None of the values below was calculated or measured; each is a machine-learned estimate of what the named method would yield. Some random noise has been added.

The predicted overall cluster binding energy (all species neutral, positive when more stable than the fully separated parts) for the vacancy-dopant cluster BiMg2V in Si, using ML-predicted HSE06, is 6.28 eV.
For Ti(0001) on ScN(001) (rock salt structure) with 1.3e15 H atoms per square centimetre between them (remark: this method failed its lab check), the relaxed separation energy per unit area expected from ML-predicted r2SCAN+rVV10 is about 1.95 J/m2.
Note that the ML-predicted r2SCAN dopant segregation energy for the Mg_Ge substitutional defect at the plane of contact between PdGe (MnP type) and Ge(111) (remark: an idealized interface) is -2.4 eV.
The table lists the ML-predicted HSE06 pairwise binding energy for an interstitial Co atom as a nearest neighbour of an interstitial W atom in cubic BN (remark: all defects neutral) as about 2.7 eV.
We consider Si substituting for O and the Y vacancy in adjacent positions in the bixbyite Y2O3 lattice, for which the ML-predicted HSE06 neutral complex binding energy is 6.62 eV.
Note that the ML-predicted HSE06 pair binding energy (energy of the isolated neutral defects minus that of the neutral pair) for the nearest-neighbour pair of Be occupying one Ge site and one N atom in an interstitial position in SiGe, ordered as zinc blende (the real alloy is random) is 2.28 eV.
